Q: What does ML-r2SCAN+rVV10 give for La2SnS [R-3m, #166]?
A: The modulus of elasticity is 77 GPa.

Task: estimate the ML-r2SCAN+rVV10 result for NiCuS4 [P2/m].
Answer: modulus of elasticity 91 GPa

Q: What does ML-r2SCAN+rVV10 give for Rb4ZnBi2 [R-3m, #166]?
A: The modulus of elasticity is 13.4 GPa.

Task: estimate the ML-r2SCAN result for Au4In3Sn3 [P3m1, #156].
Answer: modulus of elasticity 48.5 GPa

Q: What does ML-r2SCAN+rVV10 give for ThSb [R-3m, #166]?
A: The modulus of elasticity is 92 GPa.

Task: estimate the ML-r2SCAN result for Ca4Ga8Sn6Ge5Mo5 [Pc].
Answer: modulus of elasticity 131 GPa

Q: What does ML-r2SCAN give for RbCdGaS2 [P2_1, #4]?
A: The modulus of elasticity is 30.8 GPa.

Q: What does ML-r2SCAN give for LiAcYTmO5 [P-1]?
A: The modulus of elasticity is 162 GPa.

Q: What does ML-r2SCAN give for delta-Gd2Si2O7 [Pnma, #62]?
A: The modulus of elasticity is 152 GPa.

Q: What does ML-r2SCAN give for CaF [Fdd2, #43]?
A: The modulus of elasticity is 43.4 GPa.

Q: What does ML-r2SCAN+rVV10 give for La4SbTe2S [P2/m, #10]?
A: The modulus of elasticity is 86 GPa.

Task: estimate the ML-r2SCAN+U result for K2Hf4S9 [C2/c, #15].
Answer: modulus of elasticity 37.9 GPa

Task: estimate the ML-r2SCAN result for Er3RuC4 [Immm].
Answer: modulus of elasticity 241 GPa

Task: estimate the ML-r2SCAN result for RhGaP [Pnma, #62].
Answer: modulus of elasticity 134 GPa

Q: What does ML-r2SCAN+rVV10 give for Ca3AlSe4Br [Pnma, #62]?
A: The modulus of elasticity is 59 GPa.

Task: estimate the ML-r2SCAN result for Pd2Si4Sb [R-3m].
Answer: modulus of elasticity 71 GPa

Task: estimate the ML-PBEsol result for Rb2Ca2UO6 [P-1, #2].
Answer: modulus of elasticity 71 GPa

Q: What does ML-r2SCAN+rVV10 give for RuIrSb4S6O6F26 [P1, #1]?
A: The modulus of elasticity is 17.3 GPa.

Task: estimate the ML-r2SCAN result for AuTaS2 [P-6m2, #187].
Answer: modulus of elasticity 136 GPa

Task: estimate the ML-r2SCAN+rVV10 result for PrTh3C2N6 [I-4, #82].
Answer: modulus of elasticity 180 GPa

Task: estimate the ML-PBEsol result for ordered TeSe0.75S0.25VSi2Sb [P4mm, #99].
Answer: modulus of elasticity 110 GPa

Q: What does ML-r2SCAN+rVV10 give for GdZn8Ge15 [P1, #1]?
A: The modulus of elasticity is 91 GPa.

Q: What does ML-r2SCAN+rVV10 give for Lu4TiIr2PdSe4 [P4/mmm]?
A: The modulus of elasticity is 127 GPa.

Task: estimate the ML-r2SCAN result for CaPdO3 [Cmcm, #63].
Answer: modulus of elasticity 218 GPa